Calculated results with some random noise added

Crystal	Symmetry	System	Theory	Remark	Result
alpha-Al2O3	R-3c	nitrogen-zirconium pair (NO–ZrAl)	approximate HSE	-	binding energy (positive if they attract) (N_O(+1) + Zr_Al(+1) → N_O–Zr_Al(+2)) -0.03 eV
α-quartz SiO2	P3221	vacancy of O next to interstitial H	approximate HSE	v_O–H_i(+3) is lower with its parts further apart; v_O–H_i(+3) may not be converged	transition level above valence band (+3/+1) 1.01 eV
monoclinic HfO2	-	indium-vacancy pair (InHf–VO)	approximate HSE	-	binding energy (positive if they attract) (between neutral defects) 3.87 eV
GaN	P63mc	Mn migration by the interstitial mechanism, wurtzite, charge +2, unpaired electrons: 5	approximate r²SCAN	-	migration barrier (within the (0 0 1) plane) 1.35 eV
ordered Hf0.5Zr0.5O2	Pc	fluorine-yttrium pair (FO–YZr), modeled as an ordered alloy	approximate HSE	-	transition level above valence band (+1/0) 0.3 eV
diamond cubic Si	Fd-3m	phosphorus-carbon pair (P_Si–C_i)	approximate HSE	-	binding energy (positive if they attract) (Fermi level at mid-gap) 0.99 eV
InGaZnO4	P2/m	tungsten-vacancy pair (WIn–VZn), modeled as an ordered alloy	approximate HSE	W_In(+3) may not be converged; the host may rearrange around v_Zn(+1); a lower state of v_Zn(+1) may be missing	binding energy (positive if they attract) (Fermi level at the valence band's top) -0.7 eV
4H-SiC	-	boron-phosphorus pair (BSi–PSi)	approximate HSE	-	binding energy (positive if they attract) (B_Si(-1) + P_Si(+1) → B_Si–P_Si(0)) 0.69 eV
bixbyite In2O3	Ia-3	nitrogen-tin pair (NO–SnIn)	approximate HSE	-	binding energy (positive if they attract) (between neutral defects) 1.15 eV
hexagonal La2O3	P-3m1	hafnium-silicon pair (HfLa–SiLa)	approximate HSE	Hf_La–Si_La(-2) has rearranged away from the named sites; the host may rearrange around Hf_La–Si_La(-2)	binding energy (positive if they attract) (Fermi level at the conduction band's bottom) 0.74 eV
zinc-blende GaAs	-	magnesium-vacancy pair (MgGa–VGa)	approximate HSE	Mg_Ga–v_Ga(0) can rearrange into a lower defect; the host may rearrange around Mg_Ga–v_Ga(0); Mg_Ga–v_Ga can rearrange into a lower defect; v_Ga can rearrange into a lower defect	binding energy (positive if they attract) (between neutral defects) 0.52 eV